Ba2Ag3SeGe4 (P-4m2) / ML-r2SCAN meta-GGA / imaginary part of the interband dielectric function at 1.5 eV 14.3
Sn3TeS2 (Immm, No. 71) / ML-r2SCAN+rVV10 / imaginary part of the interband dielectric function at 1.5 eV 32.2
V2Sn3 (P6_3/mmc, No. 194) / ML-r2SCAN meta-GGA / imaginary part of the interband dielectric function at 1.5 eV 27.9
CoSnTe7Pt3 (P2/m) / ML-r2SCAN+rVV10 / imaginary part of the interband dielectric function at 1.5 eV 25.6
NbCuAs (Pnma, No. 62) / ML-r2SCAN meta-GGA / imaginary part of the interband dielectric function at 1.5 eV 22.8
Mn2Cu2Ni2IrO12 (C2/m, No. 12) / ML-r2SCAN+U / imaginary part of the interband dielectric function at 1.5 eV 9.5
RhPdSi2 (Pmc21) / ML-r2SCAN meta-GGA / imaginary part of the interband dielectric function at 1.5 eV 14.2
ordered La3GeTe0.5Se1.5 (C2/m, No. 12) / ML-r2SCAN+rVV10 / imaginary part of the interband dielectric function at 1.5 eV 8.2
Sr6Ni7Sn3Ge9Os6Au2 (P1, No. 1) / ML-r2SCAN meta-GGA / imaginary part of the interband dielectric function at 1.5 eV 22.1
FeAg2Pd27Pt6 (P3m1, No. 156) / ML-r2SCAN meta-GGA / imaginary part of the interband dielectric function at 1.5 eV 29.8
Cr5CoIr6 (Immm, No. 71) / ML-r2SCAN meta-GGA / imaginary part of the interband dielectric function at 1.5 eV 42.4
La2TiMg6Si4 (R-3m, No. 166) / ML-r2SCAN meta-GGA / imaginary part of the interband dielectric function at 1.5 eV 21.4
TiV2HgC2 (P4/nmm, No. 129) / ML-r2SCAN meta-GGA / imaginary part of the interband dielectric function at 1.5 eV 27.6
Ba6Rh2Ag (C2/m) / ML-r2SCAN meta-GGA / imaginary part of the interband dielectric function at 1.5 eV 13.1
Sr2NbGe3BRh3 (I-4m2, No. 119) / ML-r2SCAN meta-GGA / imaginary part of the interband dielectric function at 1.5 eV 17.2
CaCu6O8 (Fm-3m, No. 225) / ML-r2SCAN meta-GGA / imaginary part of the interband dielectric function at 1.5 eV 5.33
MnB3 (Pm-3n, No. 223) / ML-r2SCAN meta-GGA / imaginary part of the interband dielectric function at 1.5 eV 22.9
LaAuZn2Ge (Imm2, No. 44) / ML-r2SCAN meta-GGA / imaginary part of the interband dielectric function at 1.5 eV 18.1
La2Mn6RhSi (C2/m, No. 12) / ML-r2SCAN meta-GGA / imaginary part of the interband dielectric function at 1.5 eV 27.6
Rb2Ba4Tl3Au9 (P2/m, No. 10) / ML-r2SCAN meta-GGA / imaginary part of the interband dielectric function at 1.5 eV 16.9
BaLa9Ga4Pt3 (P1) / ML-r2SCAN meta-GGA / imaginary part of the interband dielectric function at 1.5 eV 27.6
Sr2Rh3PdP4 (P-4m2) / ML-r2SCAN meta-GGA / imaginary part of the interband dielectric function at 1.5 eV 16.5
Ce6U2RuO14F5 (P-31m, No. 162) / ML-r2SCAN+rVV10 / imaginary part of the interband dielectric function at 1.5 eV 0.581
Ca2VPt7P3 (I-4m2, No. 119) / ML-r2SCAN meta-GGA / imaginary part of the interband dielectric function at 1.5 eV 27.3
Y6MgAg5 (Immm) / ML-r2SCAN meta-GGA / imaginary part of the interband dielectric function at 1.5 eV 10.0
CuSb2Se (C2/m, No. 12) / ML-r2SCAN meta-GGA / imaginary part of the interband dielectric function at 1.5 eV 28.1
AgCoSnS3 (Cmcm, No. 63) / ML-r2SCAN meta-GGA / imaginary part of the interband dielectric function at 1.5 eV 9.8
Ca2PtGa10 (I4/mmm, No. 139) / ML-r2SCAN meta-GGA / imaginary part of the interband dielectric function at 1.5 eV 22.2
Ti3TePtSe2 (I-4) / ML-r2SCAN meta-GGA / imaginary part of the interband dielectric function at 1.5 eV 15.1
Sr2CuGa3 (P-6m2, No. 187) / ML-r2SCAN meta-GGA / imaginary part of the interband dielectric function at 1.5 eV 17.6
BaYPdAg (F-43m, No. 216) / ML-r2SCAN meta-GGA / imaginary part of the interband dielectric function at 1.5 eV 7.4
YCrGa4 (C2/m, No. 12) / ML-r2SCAN meta-GGA / imaginary part of the interband dielectric function at 1.5 eV 31.1